Output of a DFT surrogate for known or invented materials

With ML-r2SCAN meta-GGA, we obtain for AuNd2La2NaO8 in Cmmm (at 300 K) a lattice contribution to thermal conductivity in the isotopically pure limit of 5.3 W/(m K). Calculations on a neutral N vacancy in FrB4CN3 in Pccn (N-rich) with ML-r2SCAN meta-GGA yield a formation enthalpy of 7.08 eV. With an ML model of the study of adsorption in HSE06+D4 (starting from r2SCAN's structures), we obtain for the (110) facet of ScNaSi2O6 pyroxene an energy of adsorption of hydrogen from D4-corrected HSE06 of 1.03 eV. With an ML model of a dielectric-dependent hybrid + SOC, we obtain for BaSnO3/Ba0.5Pb0.5TiO3 on GdScO3(001) (remark: this method failed a lab check) a hole barrier from the first layer into the second layer of -1.48 eV. With ML-r2SCAN+rVV10 with HSE06 band edges, we obtain for cubic lanthanum hafnate (110) deposited on cubic silicon(100), lattice match 3 a hole barrier from the film into the substrate of -3.32 eV. Calculations on the interface of InxGa1−xP (x = 0.3125) with AlAs1−xSbx (x = 0.0625), strained to AlP0.75Sb0.25 (001) with ML-HSE06 + SOC (remark: this method failed a lab check) yield a hole barrier from the first layer into the second layer of -0.05 eV. With ML-r2SCAN meta-GGA, we obtain for amorphous B16Co23Fe53Ni8 (remark: a learned potential made the glass; the modulus is about 15% above a fully relaxed glass's) a Young's modulus of 165 GPa. Calculations on CaP2N4 in Cc with ML-HSE06 hybrid DFT yield a predicted Eg of 5.17 eV. Calculations on palladium monogermanide on indium phosphide (100) with ML-r2SCAN with HSE06 band edges (remark: this method failed a lab check) yield a φBn of 0.44 eV. Calculations on amorphous Ta62Se38 oxynitride with 10% N with ML-HSE06 hybrid DFT (remark: a learned potential made the glass) yield a predicted Eg including tail states of 3.74 eV. Calculations on Cu2B2Te3Se in P2/m (temperature: 300) with ML-r2SCAN meta-GGA yield a direction-averaged phonon thermal conductivity of the isotopically pure crystal at 300 K from the Boltzmann transport equation with r2SCAN of 4.8 W/(m K). Calculations on Y2Ba2S5 in I4/mmm with ML-r2SCANh (remark: without LO-TO splitting) yield a highest optical phonon frequency at Γ of 365 1/cm. Calculations on Pd as a dilute alloying solute in aluminium in P6_3/mmc with ML-r2SCAN meta-GGA yield a heat of solution with respect to the pure elemental solute of -1.43 eV. With ML-r2SCAN meta-GGA, we obtain for a dilute Co solute in Ti in P6/mmm a heat of solution with respect to the pure elemental solute of 0.57 eV. Calculations on KTlS2H2 in I4/m with ML-r2SCAN meta-GGA yield an E_f of -0.60 eV atom⁻¹. Calculations on the interface of lead hafnate with KTaxNb1−xO3 (x = 0.75), strained to Sr0.5Ca0.5ZrO3 (001) with an ML model of a dielectric-dependent hybrid + SOC (remark: this method failed a lab check) yield an electron barrier from the first layer into the second layer of -0.58 eV. Calculations on crystalline TiNb on amorphous HfO2 with ML-r2SCAN meta-GGA (remark: a learned potential made the glass; this method failed a lab check) yield a WF_eff of 3.68 eV. Calculations on CdZn2S3 in Cc with ML-r2SCAN meta-GGA yield an electronic dielectric permittivity εel (r2SCAN meta-GGA) of 5.48. With ML-r2SCAN+rVV10, we obtain for amorphous Hf0.7B0.3O1.85 (remark: a learned potential made the glass) a mass per unit volume of 7.71 g/cm3. Calculations on P on Si's site in SiO2 in Cm with an ML model of the study of a defect (r2SCAN, against HSE06's band edges) (remark: further charges may be stable) yield a ΔHf of the defect at EF = E_VBM + Eg/2 in its most favorable growth limit of 0.21 eV. With ML-r2SCAN+rVV10 with HSE06 band edges, we obtain for tetragonal zinc antimonate (100) deposited on rhombohedral Sr3P2O8(0001) a hole barrier from the film into the substrate of -2.47 eV. With ML-r2SCAN+rVV10, we obtain for the (001) facet of C5H7N3OS2 in P-1 an ionization energy of 5.66 eV. With ML-DD-RSH-CAM, we obtain for the S vacancy in FeCoLi4S4 in I-4 (remark: further charges may be stable) an acceptor level (0/1-) above Ev of 3.15 eV. With ML-HSE06 + SOC, we obtain for the interface of Si1−xGex (x = 0.875) with AlxGa1−xSb (x = 0.875), strained to GaSb (001) (remark: this method failed a lab check) a hole barrier from the first layer into the second layer of 0.52 eV.